Estimates, from a fitted model

Columns: ML-estimated band gap [electronvolts]; ML-estimated melting temperature [K]; ML-estimated bulk modulus [GPa]; ML-estimated average volume per atom [Å³]
RuSi0.6Ge0.4: 0.23, 1900, 200, 13.33
BaCu2Ge0.28Sn0.72Se4: 1.60, 1100, 45, 25.9
Ba3Si0.7Ge0.3O5: 4.77, 2000, 80, 16.81
Pb0.9Sr0.1Se: 0.43, 1300, 51, 29.0
Na1.1Ag0.9ZnSnSe4 [I-4]: 1.53, 970, 33, 26.9
CsCd4Ga5Se12: 2.28, 1200, 32, 27.0
Ba2Cu2O5P: 2.97, 1500, 77, 15.57
NdO9W2 [P21/m]: 3.52, 1400, 74, 14.63
CsNdS4Sn: 2.73, 1300, 24, 29.6
GaLiMgN2: 3.48, 1600, 120, 10.49
Mg0.7Cd0.3Se: 3.22, 1500, 52, 26.5
Nd2PdSe7Zr: 0.67, 1500, 69, 23.3
BClN2Ni2: 2.33, 1300, 74, 12.69
As2BeSn: 1.20, 1200, 70, 21.8
AgNiO4P: 3.82, 1300, 90, 11.27
BiGe2S8V: 1.39, 1000, 28, 23.8
La2VNi0.99Fe0.01O6: 0.47, 2000, 160, 11.92
Rb3La0.99Sc0.01P2O8: 7.34, 1500, 51, 16.28
Rb2NaTaS4: 3.21, 1000, 17, 29.9
CaHN: 3.26, 1100, 52, 12.37
Na0.92K0.08HoO2 [R-3m]: 6.09, 2200, 90, 13.90
Na0.08Ni0.92O: 3.74, 2000, 180, 9.31
SnO1.48Te0.52: 1.64, 1300, 49, 18.85
CdNa2S4Si: 3.31, 1200, 36, 23.1